Estimates, from a fitted model

Columns: ML-estimated bulk modulus [GPa]; ML-estimated melting temperature T_m [K]; ML-estimated Debye temperature [K]; ML-estimated formation enthalpy [eV/atom]; ML-estimated highest optical phonon frequency [cm⁻¹]
MnNi0.66Cu1.34Sb, 90 1100 230 -0.15 200
Nb2O9Pb3Zn, 110 1400 310 -2.10 800
Fe2.96Tl0.04N1.1, 160 1300 420 -0.08 660
Mg0.96Pt0.04, 41 850 370 -0.07 280
ZrTa3N4, 310 3100 480 -1.41 630
Tm3AlSn, 68 1700 260 -0.64 260
NdLa2Rh3, 80 1400 180 -0.71 180
GaSeCl, 23 840 190 -1.06 370
Fe2O, 130 1500 360 -0.80 490
Sc14P9, 100 2200 460 -1.42 370
Y2Sb7Rh12, 160 1700 280 -0.66 260
KAlGeO4, 53 1500 410 -2.62 930
AlGa2Si, 69 610 320 -0.04 330
LiBiI4, 15 690 120 -0.70 220
La3PS7, 56 1600 280 -1.87 530
Yb4MgSe7, 62 1600 210 -1.84 230
Ti2AlC0.53N0.47, 150 2300 730 -0.97 660
RbBaF3, 38 1300 240 -3.64 290
Sc7Pt3, 100 1700 240 -0.93 270
RbPdCl3, 19 700 170 -1.35 330
CuN2, 70 740 380 0.54 1600
Te0.6Zr0.4O2, 36 1300 270 -2.16 870
YRe3, 210 2400 240 -0.12 240
W2SiSe6, 39 1400 200 -0.55 490